Estimates for ideal, clean interfaces

formula, method, remark, interfacial work of separation [J m-2]
Pd(001) on LaPO4(001) (monazite structure), ML-r2SCAN+rVV10, this method failed a lab check: a work of adhesion's change between two substrates, 0.9
DyH2(111) with a TiIr3(100) overlayer, ML-r2SCAN+rVV10, -, 3.4
SrSi6N8(010) with a PdF4(100) overlayer, ML-r2SCAN+rVV10, -, 5.3
IrO2(100) with a TiGa3(001) overlayer, ML-r2SCAN+rVV10, -, 4.6
CrN(100) with a TiB2(10-11) overlayer, ML-r2SCAN+rVV10, this method failed a lab check: work of separation, 2.5
KI(100) with a Cs2Se3(010) overlayer, ML-r2SCAN+rVV10, -, 0.2
C2/m Nb2Se(001) on I4/m Ta4N5(001), ML-r2SCAN+rVV10, -, 1.5
GdNbO4(010) with a Gd2BiO2(101) overlayer, ML-r2SCAN+rVV10, this method failed a lab check: work of separation, 0.8